These calculated values have been blurred a little, so none is exact

approximate HSE06 predicts that a complex of a vacancy left by a missing O atom and H at an interstitial site at nearest-neighbour separation in monoclinic HfO2 (P21/c) has a binding energy for v_O(-1) + H_i(-1) → v_O–H_i(-2) of 0.74 eV.

approximate HSE06 predicts that Cd substituting for Ga paired with P replacing a N atom in wurtzite GaN (remark: Cd_Ga–P_N can rearrange into a lower defect) has a binding energy (positive if they attract) (Fermi level at the conduction band's bottom) of -0.08 eV.